Estimates for ideal, clean interfaces

## cubic SrTl(100)/cubic CoCr<sub>2</sub>O<sub>4</sub>(100)
estimated r2SCAN+rVV10 results
remark: this method failed a lab check: work of separation
work of separation (WoS): 3.11 J/m^2